Estimates, from a fitted model

For each compound: ML-estimated static dielectric constant ε_s; ML-estimated high-frequency dielectric constant
VLi3Se3O: 7.5, 4.6
Ba4YAl3O10: 14.1, 3.3
Sr2MnTi2O7: 34.8, 4.4
KH2NO3: 4.95, 2.3
Nb3Ba5SbO15: 28.3, 4.4
Li2S0.8Se0.2: 7.8, 3.8
Al0.54Ga0.46N: 9.2, 4.5
Ga2Mg3F12 [#58]: 5.7, 1.9
GaTbCaO4: 13.0, 3.5
Sr2BaSi2O7: 10.9, 2.9
Sr3Ba6Si3Sn7S29: 12.0, 5.0
PbSnTi2CaO7: 206, 5.8
CsSiAg2I7: 7.3, 4.5
NdLuCrGaO6: 17.3, 4.3
BiRbTeI2: 22.0, 8
Tm2O2Te: 19.5, 6.2
CoHfF6 [#148]: 5.8, 2.0
Bi3SmSr4O10: 21.5, 4.4
CaGe2B2O8: 8.0, 2.9
RbAs3: 9.4, 6.7
Cu0.65Mn0.35O: 13.5, 7.8
LaH3SiSeO7: 8.8, 3.1
TbNd(PS4)2: 11.0, 5.6
K3Tl3GeRuO10: 11.7, 4.1